Machine-learning estimates, not calculations

crystal  functional  remark  work of separation [J/m²]
W(110) on a rutile-structured RuO2(101) substrate  ML-estimated r²SCAN+rVV10  this method has passed no lab check, and failed one on pairs that react  4.68
tetragonal CoPt(001) on top of cubic SrO(100)  ML-estimated r²SCAN+rVV10  this method failed a lab check: work of separation  0.81